A fitted model's guesses for possibly hypothetical materials (not simulated directly).

tetragonal Ir2PdZn2 (I4/mmm) by ML-r²SCAN → shear wave velocity 2.39 km s⁻¹
hexagonal Al3BC3 (P6/mmm) by ML-r2SCAN shifted to the HSE06 gap → α_direct at λ = 589 nm 0.0 per μm
Ca4GaNbO8 (P21/c), at 300 K by ML-r²SCAN → four-phonon scattering as a percentage of all scattering of heat-carrying phonons 15.9
hexagonal Hf6NiSi2 (P-62m) by ML-r²SCAN → plasma frequency along the direction where it is highest 5.51 eV
cubic F19Li6Sr4 (I23) by ML-r²SCAN → product of resistivity and mean free path 108 ×10⁻¹⁶ Ω m²
trigonal Cr2LiSe6Ti (P-3m1) by ML-r2SCAN+rVV10 → absorption cross section per particle volume (C_abs/V) for a small sphere immersed in water, 400 to 700 nm 11.7 μm²/μm³
orthorhombic In2MnP (Amm2) by ML-r²SCAN → reflectivity (450 nm) 56.5 %
tetragonal InSc2Si3Zn4 (P-4m2) by ML-r²SCAN → unscreened plasma energy (minimum over polarisation directions) 2.50 eV